S50Sb33Si17 glass by ML-r2SCAN+D3 (remark: a learned potential made the glass) => estimated gap without tail states 1.74 eV
LiCdSr2MnO12P2 in P-3, no. 147 by ML-r2SCAN+rVV10 => formation energy -2.44 eV/atom
junction between β-Al0.5In0.5GaO3 and β-(Al0.375Ga0.625)2O3 grown on β-Ga2O3(−201) by an ML model of a dielectric-dependent hybrid with spin–orbit coupling (remark: this method failed a lab check) => electron barrier from the first layer into the second 0.48 eV
As9Sb46Se45 glass by ML-r²SCAN (remark: a learned potential made the glass) => static dielectric constant 30.1
YNiMo3O9 in Pbca by ML-r²SCAN => bulk modulus 178 GPa
NbV4Os5 in C2/m, (001) surface by ML-r²SCAN => work function 4.17 eV
CuLu2TlS4 in Cmcm, no. 63 by ML-r²SCAN => electronic permittivity 7.16
MgLi2Se2 in Immm, no. 71, (110) facet by ML-r²SCAN => surface energy 0.36 J/m2
InLaSe3 in Cmcm, no. 63 by ML-r2SCAN+rVV10 => formation energy -1.49 eV/atom
gallium selenide monolayer on a PdBi2 electrode by ML-r2SCAN+rVV10 => unrelaxed work of separation 0.27 J/m²
AgY5Te4 in I4/m, no. 87 by ML-r2SCAN+rVV10 => plasma frequency 1.82 eV
Bi2Pd5Ca in I4/mmm, no. 139, (001) facet by ML-r²SCAN => work function 4.00 eV